ML estimates for real and hypothetical materials (not calculations):

With ML-DFT-r2SCAN, we obtain for NaCuNbO4 (space group P1) an E_coh of 5.4 eV per atom.
Calculations on Zn2ZrPdCu2Al3 (space group Amm2) with ML-DFT-r2SCAN yield a width of the hyperbolic region of 0.00 eV.
Calculations on Sr3WO6 (space group P1) (temperature: 300 K) with ML-r2SCAN+U yield a lattice thermal conductivity κ_l in the c direction of 1.9 W/(m·K).
Calculations on ScMnVAl (space group F-43m) with ML-DFT-r2SCAN yield a largest sphere-integrated spin magnetisation of 3.4 Bohr magnetons.